InAlCa2O6 (space group R3)
functional: ML-DFT (r2SCAN)
B_0: 136 GPa

Nb3LaSr3O12 (space group R3)
functional: ML-DFT (r2SCAN)
B_0: 126 GPa

BiP (space group R3m)
functional: ML-DFT-LDA
B_0: 62 GPa

Fe6Al15Mn4ZrSi (space group P-62m)
functional: ML-DFT (PBEsol)
B_0: 149 GPa

Nb2OC2 (space group C2/m)
functional: ML-r2SCAN+rVV10
B_0: 259 GPa

Pa2CrAsRu2O12 (space group P-1)
functional: ML-r2SCAN+U
B_0: 199 GPa

Ti4CN2 (space group I4/mmm)
functional: ML-DFT (PBEsol)
B_0: 234 GPa

YWTi2B4 (space group Amm2)
functional: ML-DFT (r2SCAN)
B_0: 199 GPa